Surrogate-model predictions

{"compound": "hexagonal GaN", "system": "Mo on Ga's site next to W on Ga's site", "method": "ML-predicted HSE06", "remark": "shallow levels aren't counted", "transition level above valence band (+5/+4) [eV]": 0.27}
{"compound": "diamond cubic Si", "space_group": "Fd-3m", "system": "Pd occupying one Si site with N substituting for Si as its nearest neighbour", "method": "estimated HSE06", "remark": "shallow levels aren't counted", "ε(+1/0) above the valence band maximum [eV]": 0.42}
{"compound": "monoclinic HfO2", "system": "extra, interstitial copper atom beside aluminum replacing a hafnium atom", "method": "ML-HSE06", "remark": "shallow levels aren't counted", "location of ε(0/-2) above the valence band edge [eV]": 5.15}
{"compound": "α-Al2O3", "system": "lanthanum in place of one aluminum atom next to a Cu_i interstitial", "method": "estimated HSE06", "remark": "shallow levels aren't counted", "ε(+2/+1) above the valence band maximum [eV]": 2.81}